We used a machine-learned model to estimate what the named method would give for every value below; these are not calculations or measurements. Some random noise has been added.

Applied to the nearest-neighbour pair of one Cd atom in place of a host Si atom and Zn substituting for Si in Si, surrogate HSE06 gives the defect-pair binding energy (all species neutral, positive for attraction) as 1.12 eV.
For the neutral-interstitial binding energy of the Zn_i defect added to a vacant site bordered by four Al in substitutional positions in germanium, surrogate HSE06 yields 2.2 eV.
The pair stabilization energy (energy saved by combining two neutral defects into a neutral complex) obtained with surrogate HSE06 for the nearest-neighbour pair of the Zn_In substitutional defect and one Al atom in place of a host In atom in In2O3 is 0.25 eV.
We report the surrogate HSE06 interstitial trapping energy for an extra F atom between lattice sites bound to the vacancy-centred As3V cluster in Ge (Fd-3m) (remark: all defects neutral) as about 1.7 eV.
Note that the surrogate r2SCAN+rVV10 relaxed work of separation (cost per unit area of detaching the film, with the impurity on the more favourable face) for the NiAl(110)/CoSi2(111) (fluorite structure) boundary decorated with 7.2e14 Cl atoms per square centimetre (remark: this method has passed no lab check, and failed one on pairs that react) is 0.3 J/m2.
For the La(111)/CrB-type TaB(111) interface after the addition of 3/4 ML of N (remark: not checked against measurements), the relaxed interfacial work of separation expected from surrogate r2SCAN is about 2.55 J/m².
The entry for the Ag(001)/HfSi(111) (FeB structure) junction incorporating 4.1e14 atoms/cm² of C (remark: this method has passed no lab check, and failed one on pairs that react) records the surrogate r2SCAN+rVV10 relaxed separation work (lower of the values for leaving the impurity on the film or on the substrate) as 1.92 J/m2.
Next is an extra Pd atom between lattice sites and substitutional Au on the Si site in adjacent positions in the Si lattice, where surrogate HSE06 puts the neutral-state binding energy at 1.38 eV.
Turning to Ag at an interstitial site and C at a site normally held by O side by side in polar orthorhombic HfO2, the surrogate HSE06 neutral-pair binding energy amounts to 3.8 eV.
Note that the surrogate HSE06 total binding energy for the Sn2V cluster in germanium (remark: all defects neutral) is about 1.21 eV.
